A fitted model's guesses for real and hypothetical materials (not calculations).

- NaGdSiS$_{4}$ (P2$_{1}$, No. 4): ML-r2SCAN predicted band gap 2.86 eV
- MgCu$_{2}$(100) (Fd$\bar{3}$m)/PtS$_{2}$(0001) (P$\bar{3}$m1) interface: ML-r2SCAN+rVV10 with HSE06 band edges (remark: this method failed a lab check) n-SBH 0.61 eV
- NaRb$_{4}$In$_{5}$Se$_{10}$ (I4/m, No. 87), (001) face: ML-r2SCAN+rVV10 ionization potential 5.17 eV
- Sc$_{4}$Bi$_{2}$PSe (P2/m, No. 10): ML-r2SCAN+rVV10 rigidity modulus 49.0 GPa
- Pt$_{2}$Zn (Pnma, No. 62): ML-r2SCAN bare plasma frequency ω$_{pl}$ 4.00 eV
- Sr$_{0.5}$Pb$_{0.5}$Zr$_{0.25}$Hf$_{0.75}$O$_{3}$/BiScO$_{3}$ heterojunction, (001) orientation, at the in-plane lattice constant of K$_{0.5}$Ag$_{0.5}$TaO$_{3}$: an ML model of a dielectric-dependent hybrid with spin–orbit coupling (remark: this method failed a lab check) barrier height for electrons going from Sr$_{0.5}$Pb$_{0.5}$Zr$_{0.25}$Hf$_{0.75}$O$_{3}$ to BiScO$_{3}$ -0.38 eV
- MgCd$_{3}$Te$_{4}$ (Amm2, No. 38), Tm-on-Mg substitution: ML-r2SCAN+rVV10 with HSE06 band edges (remark: further charges may be stable; 4f levels left out) (0/+) thermodynamic transition level above the valence band edge 1.90 eV
- Ba$_{3}$Ni in contact with ZrO$_{2}$, with 2 O/nm² at the interface: ML-r2SCAN (remark: a learned potential made the glass) unrelaxed work of separation 2.96 J/m^2
- TaMo4S8 (F-43m): ML-r2SCAN formation energy from the elements -0.94 eV/atom
- glassy S$_{74}$Sb$_{13}$Si$_{13}$: ML-r2SCAN+D3 (remark: a learned potential made the glass) energy of formation per atom -0.27 eV/atom
- Cs$_{4}$SnGeS$_{6}$ (Cm, No. 8): ML-r2SCAN electronic dielectric constant 3.51
- KIn$_{3}$Ga$_{4}$S$_{11}$ (Pmma, No. 51), Sb-on-S substitution: ML-r2SCAN with HSE06 band edges (remark: further charges may be stable) (−/0) thermodynamic transition level above the valence band edge 1.32 eV